Li14Mn2S9 (P-3), (0001) surface, from the bulk band edges by ML-r²SCAN -> electron affinity 1.15 eV
orthorhombic KO3P (111) (Pbcm), from the bulk band edges by ML-r²SCAN -> electron affinity 0.78 eV
cubic ordered Ga0.875Al0.125As (111) (F-43m), from the bulk band edges by ML-HSE -> electron affinity 3.73 eV
NbO2F (P-1), (1-10) surface, from the bulk band edges by ML-r²SCAN -> electron affinity 6.09 eV
LaZnFe(AsO4)2(O2) (P-1), (001) surface, from the bulk band edges by ML-r²SCAN+U -> electron affinity 5.50 eV
tetragonal ordered Ag2GeTe2.25Se0.75 (001) (I-42m), from the bulk band edges by ML-r²SCAN+rVV10 -> electron affinity 4.80 eV
monoclinic Cs3Sb8Ta (001) (C2), from the bulk band edges by ML-r²SCAN+rVV10 -> electron affinity 2.28 eV
tetragonal Cl4Cs2Te (110) (I4/mmm), from the bulk band edges by ML-HSE -> electron affinity 2.57 eV
monoclinic Cu2O6SrTe (001) (P21/c), from the bulk band edges by ML-r²SCAN+U -> electron affinity 3.65 eV
rhombohedral RbTe2Y (10-14) (R-3m), from the bulk band edges by ML-HSE -> electron affinity 2.76 eV
monoclinic GeSe2 (100) (P21/c), from the bulk band edges by ML-r²SCAN+rVV10 -> electron affinity 4.07 eV
monoclinic MnMoO4 (001) (P2/c), from the bulk band edges by ML-HSE -> electron affinity 4.86 eV